Wherever a method is named below, the value is a machine-learned estimate of what it would give, not a calculation or measurement. Some random noise has been added.

The estimated r2SCAN+rVV10 number for the relaxed film-substrate work of separation of a layer of K(110) on a substrate of rhombohedral perovskite-type LaAlO3(11-20) with 2.50 ML of Ti sandwiched between them (remark: this method failed a lab check: a work of adhesion's change between two substrates) is 0.54 J/m².
Using estimated r2SCAN+rVV10, we find that the film-substrate work of separation (including relaxation, with the impurity remaining on the surface where it is more stable) for bismite-type Bi2O3(-101) covered first with N at an areal density of 8.3 nm^-2 and then with Ni(111) (remark: this method failed a lab check: a work of adhesion's change between two substrates) is 0.8 J/m².
Our estimated r2SCAN+rVV10 estimate of the work of separation (relaxed separated slabs minus the joined interface, per unit area, with the impurity on its preferred side) for an overlayer of In(101) on HfO2(101) (tetragonal zirconia structure) with 1.2e15 F atoms per square centimetre at the buried interface (remark: this method failed a lab check: a work of adhesion's change between two substrates) is 1.4 J/m2.
The estimated r2SCAN+rVV10 prediction for the interfacial work of separation (both surfaces relaxed, impurity retained by the one that binds it more strongly) of the Co(0001)/B-type pentoxide-type Ta2O5(100) stack with a sheet density of 5.0e14 N atoms per cm² between the layers (remark: this method failed a lab check: a work of adhesion's change between two substrates) is 0.60 J/m2.
Entry for Sn(100) deposited over 1.3e15 atoms/cm² of Mn on lithiophosphate-type Li3PO4(110) (remark: not checked against measurements): estimated r2SCAN work of separation after relaxation = 0.2 J/m².
In estimated r2SCAN, the work of separation after relaxation associated with the Sb(0001)/wurtzite-type ZnO(10-10) interface after the addition of F at a coverage of 1/2 ML (remark: not checked against measurements) is 0.4 J/m².
Within estimated r2SCAN, the relaxed work of adhesion for Ce(001) on Zr-ended ZrB2(0001) (aluminium diboride structure) with 12.5 atoms of Al per square nanometre between them (remark: not checked against measurements) comes to 2.5 J/m².
Q: What is the estimated r2SCAN+rVV10 separation energy per unit area (after relaxation, impurity kept on the side that minimizes the energy) for the Ga(010)/molybdenum disilicide-type WSi2(001) boundary decorated with H at an areal density of 10.8 nm^-2 (remark: this method has passed no lab check, and failed one on pairs that react)? A: 1.86 J/m2.
Density functional theory with estimated r2SCAN+rVV10 puts the relaxed film-substrate work of separation for the Au(111)-on-HfN(110) (rock salt structure) interface carrying a sheet density of 9.7e14 B atoms per cm² (remark: this method has passed no lab check, and failed one on pairs that react) at about 2.4 J/m2.
At the estimated r2SCAN level, the work of separation for the Ni(111)/Hf-ended orthorhombic perovskite-type SrHfO3(101) interface with 0.64 ML of Si (remark: not checked against measurements) is 0.7 J/m².
System: an overlayer of Pb(001) on N-ended Ti3AlN(001) (antiperovskite structure) with C at an areal density of 11.1 nm^-2 at the buried interface (remark: this method has passed no lab check, and failed one on pairs that react); functional: estimated r2SCAN+rVV10; impurity-modified work of separation: about 1.11 J/m2.
The estimated r2SCAN+rVV10 prediction for the work of separation of Nb(110) bonded to YF3(010) (β-YF3 structure) with an amount of C equivalent to 3/4 ML in between (remark: this method failed a lab check: a work of adhesion's change between two substrates) is about 0.69 J/m².
If estimated r2SCAN+rVV10 is used for the interface between Ta(110) and AlN(11-20) (wurtzite structure) containing O at 3.1 atoms per nm² (remark: this method failed its lab check), the resulting film-substrate work of separation (including relaxation, with the impurity remaining on the surface where it is more stable) is 2.19 J/m2.
